Surrogate-model predictions

monoclinic HfO2 (space group P21/c), S on O's site next to interstitial Ni by ML-HSE06 hybrid DFT => pair binding energy for (S_O–Ni_i)^- from S_O^0 + Ni_i^- (positive means attraction) 0.72 eV
diamond cubic Si (space group Fd-3m), Be on Si's site next to Be on Si's site by ML-estimated HSE06 hybrid DFT => pair binding energy for (Be_Si–Be_Si)^4- from Be_Si^2- + Be_Si^2- (positive means attraction) -2.07 eV